Machine-learning estimates, not calculations

4H-carborundum, Sc_Si–Cu_i center by ML-estimated HSE -> pairing energy (positive means attraction) for EF at midgap 1.05 eV